Estimates for ideal, clean interfaces

{"compound": "cubic LaSn3 (111)/tetragonal CuAu (101)", "method": "ML-r²SCAN+rVV10", "work of separation [J/m2]": 1.96}